None of the values below was calculated or measured; each is a machine-learned estimate of what the named method would yield. Some random noise has been added.

What does ML-predicted HSE06 give for the pair binding energy (neutral charge states, negative if unbound) of a complex of Sn at a site normally held by B and substitutional Br on the N site at nearest-neighbour separation in bulk hexagonal BN? 4.8 eV.
The short answer is that the ML-predicted HSE06 binding energy (separated minus paired, all defects neutral) for quartz-type GeO2 containing H occupying one O site and one Ru atom in place of a host Ge atom as nearest neighbours is 1.5 eV.
Here the complex binding energy (sum of the two neutral formation energies minus that of the neutral pair) for the nearest-neighbour configuration of a vacancy on the Zn sublattice and Mo at a site normally held by Zn in ZnTe is given by ML-predicted HSE06 as about 2.1 eV.
The predicted association energy (energy released on pairing, with all species neutral) for Mo on the Al sublattice as a nearest neighbour of a single Pt interstitial in θ-Al2O3, using ML-predicted HSE06, is about 1.4 eV.
